According to ML-DFT (r2SCAN), the (001) surface of Cu5GaTe in P4/mmm, #123 has a work function of 4.79 eV.

According to ML-DFT (r2SCAN), the (110) surface of CaSnAs2 in I-42d, #122 has a surface energy of 0.50 J/m².

At the ML-hybrid DFT (HSE06) level, magnesium indium selenide in P-1, #2 shows a clamped-ion dielectric permittivity ε(∞) of 6.15.

At the ML-r²SCAN with hybrid band edges level, the a-Sc0.7Zr0.3O1.65/InGaP2 heterojunction (remark: a learned potential made the glass; this method failed a lab check) shows a conduction band offset (CBO, Sc0.7Zr0.3O1.65 minus InGaP2) of 1.78 eV.

According to ML-DFT (r2SCAN), MnNbAlCo9 in R-3m has a predicted energy gap of 0.00 eV.

At the ML-r²SCAN+rVV10 with HSE06 band edges level, a cubic Nb3Al2C(100)/rhombohedral RbLuO2(0001) Schottky contact (remark: this method failed a lab check) shows a φBn of 4.11 eV.

According to ML-r²SCAN+rVV10 with HSE06 band edges, Na(110) on a Ti-ended CaTiO3(010) substrate has a φBn of -0.12 eV.

According to ML-DFT (r2SCAN), amorphous SiO2/HfO2 with an oxide layer of 50% V and 50% Zr (remark: a learned potential made the glass; this method failed a lab check; the HfO2 is largely crystalline) has a threshold voltage shift of -0.164 V.

At the ML-DFT (r2SCAN) level, Ga3Cu5AgAs3Pd6 in Pmm2, #25 shows a plasma energy of 4.66 eV.

At the ML-r²SCAN+D3 level, amorphous Si0.13As0.56S0.31 (remark: a learned potential made the glass) shows a predicted electronic band gap ignoring tail states of 1.70 eV.

At the ML-DFT (r2SCAN) level, Mg2TcGa in P4/mmm, #123 shows an E_f of -0.03 eV/atom.

At the ML-r²SCAN+rVV10 level, Na3Pb2PaTe6 in C2/m shows an E_f of -0.90 eV/atom.

At the ML-r²SCAN+rVV10 level, Ba2Be3CdTe6 in P-1 (at 300 K) shows a phonon thermal conductivity of the isotopically pure crystal of 0.72 W/m·K.

According to ML-r²SCAN+rVV10 with HSE06 band edges, an orthorhombic Rb2PtS2(001)/monoclinic V2O5(001) junction has a barrier height for holes going from Rb2PtS2 to V2O5 of 1.88 eV.

At the ML-DFT (r2SCAN) level, Na4NH in I4_1/a, #88 shows a clamped-ion dielectric permittivity ε(∞) of 4.24.

According to ML-r²SCAN with HSE06 band edges, a Sc5Si3/CdS(000-1) Schottky junction (remark: this method failed a lab check) has a φBn of 0.14 eV.

According to ML-r²SCAN+rVV10, R-3m NaScO2(10-14) on P-4m2 InGaP2(112) [zincblende (110)] (remark: this method failed a lab check) has a separation work of 0.55 J/m².

At the ML-r²SCAN with HSE06 band edges level, the Si_Al defect in Al17O21N3 in P1, #1 (optimal growth conditions for forming the defect) (remark: further charges may be stable) shows a midgap formation energy of 0.82 eV.

At the ML-DFT (r2SCAN) level, the V_Zr^{0} defect in MgZrN2 in I4_1/amd, #141 (zirconium chemical potential at its upper limit) shows a formation energy of 10.77 eV.

At the ML-r²SCAN+rVV10 with HSE06 band edges level, a CuAu-type NbIr(100)/distorted antiperovskite Ca3AsN(001) Schottky contact, coincidence cell 2 (remark: this method failed a lab check) shows a φBn of 0.81 eV.

According to ML-r²SCAN+rVV10, monolayer MoTe2 on Ni(111) has an ideal work of separation (unrelaxed) of 1.37 J/m².

According to ML-DFT (r2SCAN), a-Al2O3 covered by largely disordered Al3Ni, with 4.5 O/nm² at the interface (remark: a learned potential made the glass) has a work of separation W_sep without relaxation of 2.63 J/m².

According to ML-r²SCAN+rVV10 with HSE06 band edges, ML MoSSe (Se side down) on an Ir(111) electrode (remark: this method failed a lab check) has a φBn of 1.02 eV.

According to ML-r²SCAN+U, the (01-12) surface of MgCa4O8 in R-3m has an E_vac − E_VBM of 4.43 eV.

At the ML-r²SCAN+rVV10 with HSE06 band edges level, a cubic MgAu(110)/cubic C(111) Schottky contact (remark: this method failed a lab check) shows a φBn of 4.33 eV.

At the ML-DFT (r2SCAN) level, RbOH·H2O in P2_1/c, #14 (remark: without LO-TO splitting) shows a highest-frequency Γ mode without LO–TO splitting of 3585 cm^-1.

According to ML-HSE06 + spin-orbit coupling, In0.125Al0.625Ga0.25N/Al0.125Ga0.875N on GaN(0001) (remark: this method failed a lab check) has a barrier height for electrons going from In0.125Al0.625Ga0.25N to Al0.125Ga0.875N of -0.18 eV.

According to ML-DFT (r2SCAN), cobaltous chromate in Cmcm, #63 has an effective mass of a hole (m*h) of 2.97 m_e.

According to ML-r²SCAN+rVV10 with HSE06 band edges, ML PtTe2 on a ZrSiSe electrode (remark: this method failed a lab check) has a φBn of 0.92 eV.

According to ML-DFT (r2SCAN), Pt6InGa5 in P6/mmm, #191 has a bulk modulus B0 of 155 GPa.

According to ML-DFT (r2SCAN), CdGa4As4Se in R3m has a predicted energy gap of 0.71 eV.

According to ML-DFT (r2SCAN), CsAlTiO4 in Pna2_1, #33 has a me* of 7.8 m_e.